Values estimated by a neural network for real and hypothetical materials (not simulated directly)

formula & space group & system & functional & remark & result \\
\hline
Ba2 Ce1 F6 O1(111) surface & Cc & from the bulk band edges & ML-r2SCAN & - & valence band maximum below the vacuum level 7.1 eV \\
Mg1 Os2 Zr3(113) surface & P4/mmm & - & ML-r2SCAN & - & workfunction 3.7 eV \\
β-Al$_{0.75}$In$_{0.25}$GaO$_{3}$/β-Al$_{0.5}$In$_{0.25}$Ga$_{1.25}$O$_{3}$ heterojunction, coherently strained to (001)-oriented β-In$_{0.5}$Ga$_{1.5}$O$_{3}$ & - & - & an ML model of a dielectric-dependent hybrid+SOC & this method failed a lab check & conduction band offset E$_{c}$(β-Al$_{0.5}$In$_{0.25}$Ga$_{1.25}$O$_{3}$) − E$_{c}$(β-Al$_{0.75}$In$_{0.25}$GaO$_{3}$) -0.2 eV \\
Rh2 Ru5 Ta1 & Cmmm & - & ML-r2SCAN & - & formation energy from the elements -0.2 eV atom⁻¹ \\
B1 Hf2 Rh6(210) surface & Fm$\bar{3}$m & - & ML-r2SCAN & - & specific surface energy 2.7 J m⁻² \\
Ba$_{0.5}$Pb$_{0.5}$Sn$_{0.75}$Ti$_{0.25}$O$_{3}$/SrSnO$_{3}$ heterojunction, coherently strained to (001)-oriented KNbO$_{3}$ & - & - & an ML model of a dielectric-dependent hybrid+SOC & this method failed a lab check & conduction band offset E$_{c}$(SrSnO$_{3}$) − E$_{c}$(Ba$_{0.5}$Pb$_{0.5}$Sn$_{0.75}$Ti$_{0.25}$O$_{3}$) -0.5 eV \\
Ba1 Cl6 Pt1(10$\bar{1}$7) surface & R$\bar{3}$m & - & an ML model of the study of adsorption in HSE06 (starting from r²SCAN+rVV10's structures) & - & sulfur adsorption energy calculated with the HSE06 hybrid functional 1.3 eV \\
K4FeO3 & Cc & - & ML-r²SCAN+U and HSE06 & - & static dielectric constant 9 \\
Ce2 O16 Pb1 Si1 Te3(110) surface & F$\bar{4}$3m & from the bulk band edges & ML-HSE06 & - & valence band maximum below the vacuum level 8.2 eV \\
Cs3Ta2Ni3S8 & C2 & - & ML-r²SCAN+rVV10 & - & bulk modulus K 23 GPa \\
Ga1 Si1 Te1 & R$\bar{3}$m & V$_{Ga}$ & ML-HSE06 & further charges may be stable & ε(0/-) − E$_{v}$ 0.0 eV \\
C2 In1 Y2 Zr9(0001) surface & P$\bar{3}$m1 & - & ML-PBEsol & - & specific surface energy 1.5 J m⁻² \\